Surrogate-model predictions

Within ML-predicted HSE06, a Coᵢ-In_Ge pair in α-quartz GeO₂ (space group #152) (remark: shallow levels aren't counted) is found to have a (2+/+) defect level above the top of the valence band of 0.09 eV. A Na_Sr-As_Ti pair in tetragonal O₃SrTi was studied in ML-HSE06 (remark: shallow levels aren't counted), where its (0/2-) defect level above the top of the valence band equals 3 eV.